Surrogate-model predictions

{"compound": "ferroelectric orthorhombic HfO2", "system": "extra, interstitial Fe atom beside a Sr_Hf substitution", "method": "ML-HSE06", "remark": "shallow levels aren't counted", "ε(+2/+1) above the valence band maximum [eV]": 1.31}
{"compound": "cubic BN", "system": "C_N-K_i complex", "method": "ML-predicted HSE06", "binding energy (positive if they attract) (between neutral defects) [eV]": 5.83}
{"compound": "Al2O3", "system": "Ru(i) with charge +2, θ-phase", "method": "ML-predicted r2SCAN", "diffusion barrier [eV]": 1.35}
{"compound": "β-Ga2O3", "space_group": "C2/m", "system": "Ga_O-Ta_Ga complex", "method": "surrogate HSE06", "complex binding energy, Ga_O(+5) + Ta_Ga(+2) → Ga_O–Ta_Ga(+7) [eV]": -2.25}
{"compound": "zinc-blende GaP", "system": "Zr-on-Ga substitution directly beside Mg at a site normally held by Ga", "method": "ML-predicted HSE06", "binding energy with pair and constituents neutral [eV]": 2.25}
{"compound": "hexagonal La2O3", "system": "nearest-neighbor pair of an O_i interstitial and carbon in place of one lanthanum atom", "method": "surrogate HSE06", "remark": "shallow levels aren't counted", "transition level above valence band (+4/+3) [eV]": 0.45}
{"compound": "BeO", "system": "-1 state of the I_O-V_O pair, wurtzite", "method": "estimated r2SCAN", "activation energy for migration [eV]": 5.72}
{"compound": "silicon", "system": "one Sn atom in place of a host Si atom directly beside Cl on the Si sublattice", "method": "ML-predicted HSE06", "energy lowering upon pairing, Cl_Si(+3) + Sn_Si(0) → Cl_Si–Sn_Si(+3) [eV]": 0.44}
{"compound": "zinc-blende AlAs", "system": "C on Al's site next to Lu on Al's site", "method": "ML-estimated HSE06", "energy lowering upon pairing, C_Al(-1) + Lu_Al(0) → C_Al–Lu_Al(-1) [eV]": 0.51}
{"compound": "wurtzite AlN", "space_group": "P63mc", "system": "P atom occupying a N site next to a N interstitial", "method": "ML-estimated HSE06", "equilibrium binding energy at mid-gap [eV]": 0.63}
{"compound": "Y2O3", "space_group": "Ia-3", "system": "P(O) diffusing via V(O) carrying total charge -1, bixbyite", "method": "ML-predicted r2SCAN", "migration barrier [eV]": 2.83}
{"compound": "4H-SiC", "space_group": "P63mc", "system": "vacancy left by a missing Si atom adjacent to substitutional Sb on the C site", "method": "estimated HSE06", "binding energy of the complex formed via Sb_C(+1) + v_Si(-3) → Sb_C–v_Si(-2) [eV]": 4.67}